Estimates, from a fitted model

# ML-estimated formation enthalpy [eV/atom]; ML-estimated thermal conductivity [W/(cm K)]; ML-estimated Debye temperature Θ_D [K]
CdO3Zr: -2.81, 0.052, 430
KLi$_2$Se$_2$: -1.28, 0.020, 250
Tb$_2$Te$_3$ (terbium sesquitelluride): -1.60, 0.011, 200
Na$_3$MoN$_3$: -0.47, 0.041, 390
TlCoO$_2$: -1.02, 0.072, 250
YAlNi$_2$: -0.54, 0.24, 340
Zr7Si8: -0.97, 0.33, 540
BaO$_4$Tm$_2$: -3.70, 0.023, 380
TlPbBr3 (space group Pnma): -0.96, 0.0027, 110
NbAl0.78Cu1.22: -0.27, 0.18, 380
monoclinic Na$_3$GaF$_6$ (sodium hexafluorogallate) (space group #14): -3.07, 0.028, 410
CuWS: -0.33, 0.035, 270
AlPb$_5$O$_8$: -1.47, 0.012, 220
cubic ordered BaHf$_{0.5}$Ti$_{0.5}$O$_3$ (space group #225): -3.58, 0.045, 480
Pd2MnGa: -0.58, 0.34, 250
AgPdNO$_4$: -0.33, 0.012, 190